Estimates for ideal, clean interfaces

With ML-predicted r2SCAN+rVV10, we obtain for P42/mnm IrO2(100) on P4/nmm BaHBr(001) (remark: this method failed a lab check: work of separation) a work of interfacial separation of 1.26 J m-2.

Calculations on ZrO$_{2}$ (100) [P4$_{2}$/nmc]/Cs$_{2}$ZrCl$_{6}$ (100) [Fm$\bar{3}$m] with ML-predicted r2SCAN+rVV10 yield a work of interfacial separation of 0.31 J m-2.

With ML-predicted r2SCAN+rVV10, we obtain for NiSi (011) [Pnma]/TiTe$_{2}$ (0001) [P$\bar{3}$m1] a work of interfacial separation of 0.83 J m-2.

Calculations on Fm-3m Pb(100) on Pm-3m YZn(100) with ML-predicted r2SCAN+rVV10 yield a work of interfacial separation of 2.2 J m-2.

With ML-predicted r2SCAN+rVV10, we obtain for Ni$_{2}$Si (101) [Pnma]/SnS (100) [Pnma] (remark: this method failed a lab check: work of separation) a work of interfacial separation of 1.12 J m-2.

Calculations on CaMoO$_{4}$ (001) [I4$_{1}$/a]/PrAlO$_{3}$ (01$\bar{1}$2) [R$\bar{3}$c] with ML-predicted r2SCAN+rVV10 yield a work of interfacial separation of 1.5 J m-2.

With ML-predicted r2SCAN+rVV10, we obtain for FePt (100) [P4/mmm]/K$_{2}$SO$_{4}$ (001) [Pnma] (remark: this method failed a lab check: work of separation) a work of interfacial separation of 0.49 J m-2.

With ML-predicted r2SCAN+rVV10, we obtain for Zr$_{5}$Ge$_{3}$ (0001) [P6$_{3}$/mcm]/NaYS$_{2}$ (0001) [R$\bar{3}$m] (remark: this method failed a lab check: work of separation) a work of interfacial separation of 1.26 J m-2.

With ML-predicted r2SCAN+rVV10, we obtain for GeO$_{2}$ (100) [P4$_{2}$/mnm]/InTaO$_{4}$ (11$\bar{1}$) [P2/c] a work of interfacial separation of 0.69 J m-2.

Calculations on Pd$_{3}$Te$_{2}$ (010) [Cmcm]/SrAl$_{4}$O$_{7}$ (110) [C2/c] with ML-predicted r2SCAN+rVV10 (remark: this method failed a lab check: work of separation) yield a work of interfacial separation of 1.25 J m-2.

Calculations on PdHg (111) [P4/mmm]/InP (110) [F$\bar{4}$3m] with ML-predicted r2SCAN+rVV10 (remark: this method failed a lab check: work of separation) yield a work of interfacial separation of 1.57 J m-2.

Calculations on PbSe (111) [Fm$\bar{3}$m]/GeO$_{2}$ (101) [P4$_{2}$/mnm] with ML-predicted r2SCAN+rVV10 yield a work of interfacial separation of 0.44 J m-2.

With ML-predicted r2SCAN+rVV10, we obtain for Nb$_{5}$N$_{6}$ (0001) [P6$_{3}$/mcm]/Ti (10$\bar{1}$1) [P6$_{3}$/mmc] a work of interfacial separation of 5.52 J m-2.

With ML-predicted r2SCAN+rVV10, we obtain for ZnSb (010) [Pbca]/SrZn$_{2}$P$_{2}$ (10$\bar{1}$1) [P$\bar{3}$m1] a work of interfacial separation of 0.55 J m-2.

With ML-predicted r2SCAN+rVV10, we obtain for a Ca (001) coating on MgB$_{2}$ (10$\bar{1}$1) (aluminium diboride type) (remark: this method has passed no lab check, and failed one on pairs that react) a work of separation (WoS) of 1.71 J m-2.

With ML-predicted r2SCAN+rVV10, we obtain for P63/mmc MnSb(10-10) on Fm-3m La(111) a work of interfacial separation of 2.31 J m-2.

With ML-predicted r2SCAN+rVV10, we obtain for P63mc BeO(10-10) on P63/m LaBr3(11-20) a work of interfacial separation of 0.22 J m-2.

Calculations on Pm-3m TiIr3(100) on Im-3m Fe(110) with ML-predicted r2SCAN+rVV10 yield a work of interfacial separation of 5.14 J m-2.

Calculations on F-43m BP(100) on F-43m AlSb(100) with ML-predicted r2SCAN+rVV10 yield a work of interfacial separation of 2.64 J m-2.

With ML-predicted r2SCAN+rVV10, we obtain for P-3m1 MgCl2(0001) on C2/m HgCdO2(100) a work of interfacial separation of 0.31 J m-2.

With ML-predicted r2SCAN+rVV10, we obtain for RhSi (110) [P2$_{1}$3]/PtS (110) [P4$_{2}$/mmc] (remark: this method failed a lab check: work of separation) a work of interfacial separation of 2.01 J m-2.

Calculations on YPt$_{2}$ (100) [Fd$\bar{3}$m]/Mo$_{3}$Ga (100) [Pm$\bar{3}$n] with ML-predicted r2SCAN+rVV10 yield a work of interfacial separation of 3.71 J m-2.

With ML-predicted r2SCAN+rVV10, we obtain for TiRu (111) [Pm$\bar{3}$m]/GaO$_{2}$H (100) [Pnma] (remark: this method failed a lab check: work of separation) a work of interfacial separation of 1.73 J m-2.

Calculations on Hf$_{2}$Ge (211) [I4/mcm]/MoTe$_{2}$ (0001) [P6$_{3}$/mmc] with ML-predicted r2SCAN+rVV10 (remark: this method failed a lab check: work of separation) yield a work of interfacial separation of 0.84 J m-2.

With ML-predicted r2SCAN+rVV10, we obtain for P4/mbm Hf3Si2(100) on Cmcm Pd3Te2(010) a work of interfacial separation of 3.45 J m-2.

Calculations on YSi$_{2}$ (11$\bar{2}$0) [P6/mmm]/Tm (0001) [P6$_{3}$/mmc] with ML-predicted r2SCAN+rVV10 yield a work of interfacial separation of 2.55 J m-2.

With ML-predicted r2SCAN+rVV10, we obtain for P63/m LaBr3(10-10) on F-43m CdTe(111)B a work of interfacial separation of 0.26 J m-2.

Calculations on Ta$_{3}$B$_{2}$ (100) [P4/mbm]/HfSi (001) [Pnma] with ML-predicted r2SCAN+rVV10 yield a work of interfacial separation of 3.61 J m-2.

With ML-predicted r2SCAN+rVV10, we obtain for P213 CoSi(111) on Pnnm InS(101) (remark: this method failed a lab check: work of separation) a work of interfacial separation of 2.15 J m-2.

With ML-predicted r2SCAN+rVV10, we obtain for Pt$_{2}$Si$_{3}$ (0001) [P6$_{3}$/mmc]/YSi$_{2}$ (11$\bar{2}$0) [P6/mmm] a work of interfacial separation of 2.41 J m-2.

Calculations on P63/mmc Nd(0001) on Cmcm ScGe(001) with ML-predicted r2SCAN+rVV10 yield a work of interfacial separation of 2.02 J m-2.

Calculations on TaTe$_{2}$ (20$\bar{1}$) [C2/m]/Nb$_{5}$Si$_{3}$ (110) [I4/mcm] with ML-predicted r2SCAN+rVV10 yield a work of interfacial separation of 1.89 J m-2.